Estimated by a model fitted to DFT

{"formula": "β-silicon nitride", "case": "P dopant on a N site next to a Mg dopant on a Si site", "xc": "ML-hybrid DFT (HSE06)", "remark": "shallow levels aren't counted", "transition level below conduction band (0/-1) [eV]": 3.65}
{"formula": "monoclinic InGaZnO4 (IGZO)", "sg": "P2/m, monoclinic", "case": "P dopant on a Ga site next to a Li dopant on a Ga site, long-range-ordered alloy", "xc": "surrogate hybrid DFT (HSE06)", "remark": "shallow levels aren't counted", "transition level below conduction band (+2/+1) [eV]": 2.79}
{"formula": "rhombohedral LaAlO3", "sg": "R-3c", "case": "Ag on Al's site next to C on O's site", "xc": "ML-hybrid DFT (HSE06)", "remark": "shallow levels aren't counted", "transition level below conduction band (0/-2) [eV]": 2.11}
{"formula": "beta-gallium(III) oxide", "case": "F in an interstitial position next to a N dopant on an O site", "xc": "ML-estimated hybrid DFT (HSE06)", "remark": "shallow levels aren't counted", "transition level below conduction band (+2/+1) [eV]": 2.66}
{"formula": "quartz (silicon dioxide)", "sg": "P3221, trigonal", "case": "F in an interstitial position next to a S dopant on an O site", "xc": "ML-estimated hybrid DFT (HSE06)", "remark": "shallow levels aren't counted", "transition level below conduction band (0/-1) [eV]": 4.34}
{"formula": "tetragonal STO", "sg": "I4/mcm, tetragonal", "case": "W dopant on a Sr site next to a Ba dopant on a Ti site", "xc": "estimated hybrid DFT (HSE06)", "remark": "shallow levels aren't counted", "transition level below conduction band (-1/-2) [eV]": 0.06}
{"formula": "GaAs (gallium(III) arsenide)", "case": "Fe in an interstitial position next to a Be dopant on a Ga site", "xc": "surrogate hybrid DFT (HSE06)", "remark": "shallow levels aren't counted", "transition level below conduction band (0/-1) [eV]": 0.2}
{"formula": "m-zirconium dioxide", "case": "S dopant on an O site next to a La dopant on a Zr site", "xc": "ML-hybrid DFT (HSE06)", "remark": "shallow levels aren't counted", "transition level below conduction band (+3/+1) [eV]": 3.61}
{"formula": "monoclinic HfO2", "sg": "P21/c", "case": "vacancy of O next to interstitial Fe", "xc": "surrogate hybrid DFT (HSE06)", "remark": "shallow levels aren't counted", "transition level below conduction band (+4/+3) [eV]": 3.83}
{"formula": "sinoite (disilicon dinitride oxide)", "case": "O vacancy next to a Ga dopant on a Si site", "xc": "estimated hybrid DFT (HSE06)", "remark": "shallow levels aren't counted", "transition level below conduction band (+1/-1) [eV]": 4.44}
{"formula": "4H-silicon carbide", "sg": "P63mc, hexagonal", "case": "Ti dopant on a Si site next to a Ti dopant on a C site", "xc": "surrogate hybrid DFT (HSE06)", "remark": "shallow levels aren't counted", "transition level below conduction band (+1/0) [eV]": 2.1}
{"formula": "tetragonal ZrSiO4 (zirconium orthosilicate)", "sg": "I41/amd, tetragonal", "case": "Si vacancy next to a Sb dopant on a Zr site", "xc": "ML-hybrid DFT (HSE06)", "remark": "shallow levels aren't counted", "transition level below conduction band (-3/-5) [eV]": 1}
{"formula": "GaP (gallium(III) phosphide)", "case": "gallium divacancy", "xc": "estimated hybrid DFT (HSE06)", "remark": "shallow levels aren't counted", "transition level below conduction band (0/-1) [eV]": 1.72}
{"formula": "AlN (aluminum nitride)", "case": "Ni in an interstitial position next to a S dopant on a N site", "xc": "ML-estimated hybrid DFT (HSE06)", "remark": "shallow levels aren't counted", "transition level below conduction band (+3/+2) [eV]": 4.99}
{"formula": "BN", "sg": "F-43m", "case": "Re on B's site next to Sb on B's site", "xc": "ML-predicted hybrid DFT (HSE06)", "remark": "shallow levels aren't counted", "transition level below conduction band (+4/+3) [eV]": 4.4}
{"formula": "AlAs (aluminum arsenide)", "case": "H in an interstitial position next to a Ta dopant on an Al site", "xc": "estimated hybrid DFT (HSE06)", "remark": "shallow levels aren't counted", "transition level below conduction band (0/-1) [eV]": 0.25}